Approximate values: calculated results with some random noise added.

What does approximate r²SCAN give for the E_mig for 3D diffusion of vacancy-mediated S diffusion on the O sublattice in magnesium oxide (MgO) (Fm-3m, rock-salt, neutral)? about 4.67 eV.
System: N incorporated on the As sublattice at the In0.25Ga0.75As-on-GaAs(001) interface (1.56 x 10^14 cm^-2); functional: approximate HSE06; shift of the VBO and CBO (In0.25Ga0.75As − GaAs): 0.03 eV.
System: a C15 HfMo2(111)/hexagonal Al5C3N(0001) Schottky contact (remark: this method failed a lab check: a barrier's change between two metals on one substrate); functional: approximate r2SCAN+rVV10 with HSE06 band edges; n-type barrier height: 0.28 eV.
Going by approximate r²SCAN, the E(solute at interface) − E(solute in bulk In0.5Ga0.5P) for an interfacial B impurity occupying the Al, Ga or In site in the In0.5Al0.5P-on-In0.5Ga0.5P(001) heterostructure (1.55 x 10^14 cm^-2) should be -0.02 eV.
The work per unit area to separate the interface without relaxation for largely disordered Y3Ir on amorphous Al2O3 with 2 O/nm² between them (remark: a learned potential made the glass), according to approximate r²SCAN, is about 3.2 J m-2.
Property: relative energy when substituting for Ge in the first Ge atomic layer (main interface site = 0); system: In_Ge at the GaAs/Ge(110) heterointerface (1.46 x 10^14 cm^-2); approximate r²SCAN value: 0.0 eV.
